# Learned estimates of DFT results for possibly hypothetical materials

We ran ML-r2SCAN+rVV10 on non-crystalline Ta0.7Zr0.2Nb0.1Ox (remark: a learned potential made the glass) and found that its Young's modulus (Y) is 96 GPa.